Surrogate-model predictions

Compound & Space group & Case & Theory & Remark & Result \\
\hline
4H-carborundum & - & (Hf$_{\mathrm{C}}$–N$_{\mathrm{i}}$) defect complex & ML-estimated DFT-HSE06 & shallow levels aren't counted & (2+/+) charge transition level above the VBM 0.74 eV \\
β-gallia & - & (O$_{\mathrm{Ga}}$–Re$_{\mathrm{Ga}}$) defect complex & ML-predicted DFT-HSE06 & shallow levels aren't counted & (+/0) charge transition level above the VBM 2.88 eV \\
diamond cubic elemental silicon & - & (B$_{\mathrm{Si}}$–Ga$_{\mathrm{Si}}$) defect complex & ML-predicted DFT-HSE06 & shallow levels aren't counted & (0/-) charge transition level above the VBM 0.21 eV \\
θ-Al2O3 & C2/m & Be on Al's site next to Cd on Al's site & estimated DFT-HSE06 & shallow levels aren't counted & (0/-) charge transition level above the VBM 1.15 eV \\
m-hafnium dioxide & - & (Re$_{\mathrm{Hf}}$–S$_{\mathrm{O}}$) defect complex & ML-predicted DFT-HSE06 & shallow levels aren't counted & (3+/2+) charge transition level above the VBM 2 eV \\
α-quartz silicon dioxide & #154 & (As$_{\mathrm{O}}$–Sn$_{\mathrm{Si}}$) defect complex & ML-estimated DFT-HSE06 & shallow levels aren't counted & (-/2-) charge transition level above the VBM 7.68 eV \\
c-boron nitride & - & (Cd$_{\mathrm{B}}$–Be$_{\mathrm{i}}$) defect complex & ML-estimated DFT-HSE06 & shallow levels aren't counted & (+/-) charge transition level above the VBM 4.92 eV \\
periclase (magnesia) & - & (Nb$_{\mathrm{Mg}}$–H$_{\mathrm{i}}$) defect complex & ML-predicted DFT-HSE06 & shallow levels aren't counted & (4+/3+) charge transition level above the VBM 2.13 eV \\
HfZrO4 & Pc & P on Hf's site next to W on Zr's site, an ordered alloy & surrogate DFT-HSE06 & shallow levels aren't counted & (+/-) charge transition level above the VBM 4.22 eV \\